AgBiF4 in Pnma | ML-DD-r2SCANH with spin-orbit coupling | excess of the least direct gap over the band gap by DD-r2SCANH: 0.031 eV
BiGaCrO6 in P4_2nm | ML-DD-r2SCANH with spin-orbit coupling | excess of the least direct gap over the band gap by DD-r2SCANH: 0.034 eV
Cs2Ag2Cu2TaVTe8 in P2_1 | ML-DD-r2SCANH with spin-orbit coupling | excess of the least direct gap over the band gap by DD-r2SCANH: 0.143 eV
Sn2P2S in Cmc2_1 | ML-DD-r2SCANH | excess of the least direct gap over the band gap by DD-r2SCANH: 0.109 eV
Ca12Bi7Mn12AlO48 in R-3 | ML-DD-r2SCANH with spin-orbit coupling | excess of the least direct gap over the band gap by DD-r2SCANH: 0.049 eV
TaNb7Cd4N16 in P3m1 | ML-DD-r2SCANH with spin-orbit coupling | excess of the least direct gap over the band gap by DD-r2SCANH: 0.155 eV
IrTiSe in P2_13 | ML-DD-r2SCANH with spin-orbit coupling | excess of the least direct gap over the band gap by DD-r2SCANH: 0.090 eV
Sb3TeI4Cl3 in P3m1 | ML-DD-r2SCANH with spin-orbit coupling | excess of the least direct gap over the band gap by DD-r2SCANH: 0.037 eV
RbTa3Br8Cl2 in P4mm | ML-DD-r2SCANH with spin-orbit coupling | excess of the least direct gap over the band gap by DD-r2SCANH: 0.007 eV
CaLiI3 in Cmcm | ML-DD-r2SCANH with spin-orbit coupling | excess of the least direct gap over the band gap by DD-r2SCANH: 0.063 eV
C16H18N4S2 in P2_1/c | ML-DD-r2SCANH with spin-orbit coupling | excess of the least direct gap over the band gap by DD-r2SCANH: 0.034 eV
CaSbO2Cl in Cmcm | ML-DD-r2SCANH with spin-orbit coupling | excess of the least direct gap over the band gap by DD-r2SCANH: 0.118 eV